Please note that all values here are machine-learned estimates of the indicated method's results, not actual calculations or measurements. Some random noise has been added.

The surrogate r2SCAN+rVV10 value of the relaxed work of separation (impurity left on the energetically preferred surface) for Pt₃Sn(111) on litharge-type PbO(001) with 7.6 atoms of Cl per square nanometre between them (remark: this method failed a lab check: a work of adhesion's change between two substrates) is 0.5 J/m².
Using surrogate r2SCAN, we find that the relaxed work of separation for Bi(0001)/Al₂O₃(0001) (corundum type) with Cl at an areal density of 11.7 nm^-2 between film and substrate (remark: not checked against measurements) is about 0.66 J/m².
For the relaxed separation energy per unit area of fluorite-type ThO₂(110) coated with Ga(010), with 2.7 F atoms per square nanometre at the boundary (remark: this method failed a lab check: a work of adhesion's change between two substrates), surrogate r2SCAN+rVV10 yields about 1.4 J/m².
The surrogate r2SCAN separation energy per unit area (after relaxation, impurity kept on the side that minimizes the energy) for an interface holding S at 5.1 atoms per nm² between Ta(110) and HfO₂(001) (baddeleyite type) (remark: not checked against measurements) is about 0.49 J/m².
The surrogate r2SCAN prediction for the relaxed film-substrate work of separation of the interface between Pd(111) and Pt-ended delafossite-type PtCoO₂(0001) containing 0.57 ML of F (remark: not checked against measurements) is about 1.5 J/m².
Surrogate r2SCAN predicts the work of adhesion (energy per area to part the interface into relaxed surfaces, leaving the impurity where the energy is lower) for Fe2P-type Pd₂Si(0001) covered first with Al at a coverage of 2/3 ML and then with Cu(111) (remark: not checked against measurements) to be 2.6 J/m².
If you need the relaxed adhesion energy (work per area to split the interface, minimized over which surface keeps the impurity) for W(110)/Ga₂O₃(100) (β-gallia type) with B at a coverage of 0.60 ML between film and substrate (remark: this method failed a lab check: a work of adhesion's change between two substrates), surrogate r2SCAN+rVV10 gives about 1.10 J/m².
For a layer of Ag(001) on a substrate of fluorite-type CdF₂(111) with 1.2e15 Si atoms per square centimetre sandwiched between them (remark: not checked against measurements), the relaxed work of adhesion at the surrogate r2SCAN level of theory is about 0.65 J/m².
Within surrogate r2SCAN, the work of separation for a layer of Ag(111) on a substrate of W5Si3-type Mo₅Si₃(101) with Cl at 9.6 atoms per nm² sandwiched between them (remark: not checked against measurements) comes to 0.5 J/m².
[surrogate r2SCAN+rVV10] The film-substrate work of separation (including relaxation, with the impurity remaining on the surface where it is more stable) for Pb(111) deposited over C at a dose of 6.4e14 cm^-2 on rock salt-type NaCl(110) (remark: this method failed a lab check: a work of adhesion's change between two substrates) is about 0.1 J/m².
Surrogate r2SCAN separation energy per unit area (after relaxation, impurity kept on the side that minimizes the energy) for a layer of W(110) on a substrate of TiSi-ended Mn5Si3-type Ti₅Si₃(101̄1) with an amount of Al equivalent to 0.33 ML sandwiched between them (remark: not checked against measurements): 3.6 J/m².
In surrogate r2SCAN, the relaxed work of separation (impurity left on the energetically preferred surface) associated with a layer of Ru(0001) on a substrate of B-type pentoxide-type Nb₂O₅(111) with an amount of O equivalent to 0.88 ML sandwiched between them (remark: not checked against measurements) is about 0.13 J/m².
System: TiSi₂(001) (C54 type) coated with Sb(0001), with 12.4 atoms of H per square nanometre at the boundary (remark: this method has passed no lab check, and failed one on pairs that react); functional: surrogate r2SCAN+rVV10; interfacial work of separation (both surfaces relaxed, impurity retained by the one that binds it more strongly): 0.60 J/m².
For a system consisting of the Sb(0001)/monazite-type LaPO₄(010) junction incorporating 7.0 atoms of Zr per square nanometre (remark: this method failed a lab check: a work of adhesion's change between two substrates), the surrogate r2SCAN+rVV10 work of separation (relaxed, with the impurity staying on whichever surface gives the lower energy) is about 0.4 J/m².
Applied to Ga(010) on B-type pentoxide-type Nb₂O₅(111) with F at 1.50 monolayer coverage where the two meet (remark: not checked against measurements), surrogate r2SCAN gives the work of adhesion (energy per area to part the interface into relaxed surfaces, leaving the impurity where the energy is lower) as about 1.0 J/m².
For W(110) on Si-ended FeSi-type CoSi(111) with 3.0 atoms/nm² of N between them (remark: not checked against measurements), we find the surrogate r2SCAN relaxed separation work (lower of the values for leaving the impurity on the film or on the substrate) to be about 3.1 J/m².
Property: interfacial work of separation; system: an overlayer of Cr(110) on rock salt-type VC(001) with B at an areal density of 13.0 nm^-2 at the buried interface (remark: this method has passed no lab check, and failed one on pairs that react); surrogate r2SCAN+rVV10 value: 1.99 J/m².
For the Re(0001)-on-MnP-type PdSi(011) interface carrying Al at an areal density of 5.7 nm^-2 (remark: this method has passed no lab check, and failed one on pairs that react), the relaxed adhesion energy (work per area to split the interface, minimized over which surface keeps the impurity) expected from surrogate r2SCAN+rVV10 is 3.5 J/m².
